Surrogate-model predictions

estimated r²SCAN+rVV10 gives hexagonal V$_2$AlC(0001) on a tetragonal MgF$_2$(100) substrate (remark: this method failed a lab check: work of separation) an ideal work of separation of 0.81 J/m^2.

estimated r²SCAN+rVV10 predicts that hexagonal Zn(0001) on a cubic LiCl(100) substrate (remark: this method failed a lab check: work of separation) has an ideal work of separation of 0.33 J/m^2.